Estimates for ideal, clean interfaces

* Immm Li₂PdO₂(001) with a Pnma SrZrO₃(010) overlayer: ML-predicted r²SCAN+rVV10 work of separation 1.65 J m-2
* P-6m2 WN(10-10) on Cmce KO(110): ML-predicted r²SCAN+rVV10 (remark: this method failed a lab check: work of separation) work of separation 0.67 J m-2
* Fm-3m Pt(110) with a P6/mmm TaB₂(0001) overlayer: ML-predicted r²SCAN+rVV10 work of separation 6.18 J m-2
* Cmcm YSi(010) with a Cmcm BaPd(010) overlayer: ML-predicted r²SCAN+rVV10 work of separation 1.16 J m-2
* Fd-3m Si(100) on I213 Hg3S2Cl2(100): ML-predicted r²SCAN+rVV10 work of separation 1.52 J m-2
* Sc(0001) on B-terminated VB₂(0001): ML-predicted r²SCAN+rVV10 (remark: this method has passed no lab check, and failed one on pairs that react) work of separation 5.77 J m-2
* Pnma NaMgF₃(001) with a P6₃/mmc Ti₂AlN(0001) overlayer: ML-predicted r²SCAN+rVV10 (remark: this method failed a lab check: work of separation) work of separation 1.11 J m-2
* P-4m2 HgCdTe₂(100) [zincblende (110)] with a Pm-3m ScAl₃(110) overlayer: ML-predicted r²SCAN+rVV10 (remark: this method failed a lab check: work of separation) work of separation 1.37 J m-2
* Fm-3m HoTe(100) with a P6/mmm MgB₂(10-11) overlayer: ML-predicted r²SCAN+rVV10 work of separation 1.33 J m-2
* P63/mcm Ti5Si3(10-10) on Fm-3m ZrN(100): ML-predicted r²SCAN+rVV10 work of separation 2.61 J m-2
* Fm-3m Al(100) on Fm-3m KCl(100): ML-predicted r²SCAN+rVV10 (remark: this method failed a lab check: work of separation) work of separation 0.24 J m-2
* Fm-3m MnS(100) with a Fd-3m LaNi₂(100) overlayer: ML-predicted r²SCAN+rVV10 (remark: this method failed a lab check: work of separation) work of separation 1.78 J m-2
* Pnma Ir₂Si(001) with a Fm-3m TiN(100) overlayer: ML-predicted r²SCAN+rVV10 work of separation 2.35 J m-2
* P6₃/mmc AlTi₄N₃(0001) with a Pm-3m TmAu(100) overlayer: ML-predicted r²SCAN+rVV10 work of separation 3.7 J m-2
* Fm-3m ThN(100) with an Im-3m Ra(110) overlayer: ML-predicted r²SCAN+rVV10 work of separation 0.71 J m-2
* I4/mmm In(101) with a Fm-3m Pt(100) overlayer: ML-predicted r²SCAN+rVV10 work of separation 3.91 J m-2
* P6₃/mmc ZrNi₃(10-10) with a P4₂/mnm IrO₂(101) overlayer: ML-predicted r²SCAN+rVV10 work of separation 4.23 J m-2
* Cmcm NbB(001) on I4/mmm In(001): ML-predicted r²SCAN+rVV10 work of separation 2.38 J m-2
* Pt(001) on NaTaO₃(010): ML-predicted r²SCAN+rVV10 (remark: this method failed a lab check: a work of adhesion's change between two substrates) work of separation 0.98 J m-2
* Pm-3m TbHg(110) with a Fm-3m CoSi₂(110) overlayer: ML-predicted r²SCAN+rVV10 work of separation 3 J m-2
* C2/m MnPS₃(001) with a P6₃/mmc K₃Sb(0001) overlayer: ML-predicted r²SCAN+rVV10 work of separation 0.47 J m-2
* P2₁/c As₂Se₃(010) with a R-3m LiPb(11-20) overlayer: ML-predicted r²SCAN+rVV10 (remark: this method failed a lab check: work of separation) work of separation 0.54 J m-2
* P-3m1 BaMg₂As₂(0001) with a P6₃/mmc BN(0001) overlayer: ML-predicted r²SCAN+rVV10 work of separation 0.32 J m-2
* P6₃/mmc Ta₄AlC₃(0001) with a Fm-3m PtSn₂(111) overlayer: ML-predicted r²SCAN+rVV10 work of separation 2.62 J m-2
* P-6m2 TaN(11-20) with an I4/mcm Ta₂Si(112) overlayer: ML-predicted r²SCAN+rVV10 work of separation 5.12 J m-2
* P-3m1 CaO2H2(0001) on F-43m GaP(111)B: ML-predicted r²SCAN+rVV10 work of separation 0.59 J m-2
* Fm-3m NaI(100) with an I4/mcm Ta₂Si(211) overlayer: ML-predicted r²SCAN+rVV10 (remark: this method failed a lab check: work of separation) work of separation 0.58 J m-2
* P4₂/mnm CrO₂(101) with a R32 Ni₃Se₂(11-20) overlayer: ML-predicted r²SCAN+rVV10 work of separation 2.31 J m-2
* Fd-3m Si(110) with a F-43m AlAs(100) overlayer: ML-predicted r²SCAN+rVV10 work of separation 2.36 J m-2
* P6₃/mmc CuAlO₂(10-10) with a P6₃/mmc MgMoN₂(10-12) overlayer: ML-predicted r²SCAN+rVV10 work of separation 1.65 J m-2
* Pnma Ba₃GeO(010) with a P6₃mc GaN(11-20) overlayer: ML-predicted r²SCAN+rVV10 work of separation 1.13 J m-2
* P4/mmm K₂PdCl₄(111) with a Pnma NiSi(011) overlayer: ML-predicted r²SCAN+rVV10 (remark: this method failed a lab check: work of separation) work of separation 1.34 J m-2